Properties predicted by machine learning (not first-principles results).

compound & space group & system & functional & wave-like tunneling share of κL in percent \\
\hline
ZnTc2O8 & P-3 & at 300 K & ML-DFT-r2SCAN & 24.3 \\
La3(WO6)(BO3) & R32 & at 300 K & ML-DFT-r2SCAN & 27.3 \\
NiNb2O6 & Pbcn & at 300 K & ML-r²SCAN+U & 8.9 \\
As4 Ge1 Mg2 Sn1 & I-4, no. 82 & at T = 300 K & ML-r²SCAN+rVV10 & 0.6 \\
Ge1 In1 O6 S2 & R3, no. 146 & at T = 300 K & ML-r²SCAN+U & 22.4 \\
As2 Ca2 Sr1 & P-3m1, no. 164 & at T = 300 K & ML-r²SCAN+rVV10 & 2.8 \\
Ag2 Al1 Ga1 Te4 & I-4, no. 82 & at T = 300 K & ML-r²SCAN+rVV10 & 5.2 \\
Ag1 Lu1 O6 Po2 & Pmc21, no. 26 & at T = 300 K & ML-DFT-r2SCAN & 35.5 \\
Fe1 Ni2 O6 Te1 & P1, no. 1 & at T = 300 K & ML-r²SCAN+U & 3.5 \\
ZnInAlS2Se2 & P1 & at 300 K & ML-r²SCAN+rVV10 & 0.4 \\
BaTaAsO6 & P-31c & at 300 K & ML-DFT-r2SCAN & 6.6 \\
Cs1 Cu10 S1 Te12 V3 & P1, no. 1 & at T = 300 K & ML-DFT-r2SCAN & 6.6 \\